Machine-learning estimates, not calculations

When a film of cubic ScAs(100) on t-ZrO₂(001) is calculated with surrogate r2SCAN+rVV10 (remark: this method failed a lab check: work of separation), the interfacial work of separation is 1.2 J/m2.